ML estimates for materials that may not exist.

At the ML-r2SCAN shifted to the HSE06 gap level, Na2GeP2 (Ibam) shows a n_c(589 nm) of 3.23.

According to ML-r2SCAN+rVV10 shifted to the HSE06 gap, VOF3 (P42/mnm) has a n_c(589 nm) of 1.86.

At the ML-r2SCAN+U shifted to the HSE06 gap level, Bi3LiCs2F12 (#115) shows a n_c(589 nm) of 1.67.

At the ML-r2SCAN+rVV10 shifted to the HSE06 gap level, NpK2Cl6 (#148) shows a n_c(589 nm) of 1.71.

At the ML-r2SCAN+U shifted to the HSE06 gap level, BaCo2(PO4)2 (R-3) shows a n_c(589 nm) of 1.76.

According to ML-r2SCAN+U shifted to the HSE06 gap, Co4ZnPoO10 (#152) has a n_c(589 nm) of 2.84.

According to ML-r2SCAN+U shifted to the HSE06 gap, In2SrO4 (#59) has a n_c(589 nm) of 1.96.

According to ML-r2SCAN shifted to the HSE06 gap + spin-orbit coupling, VNbO4F2 (#33) has a n_c(589 nm) of 2.21.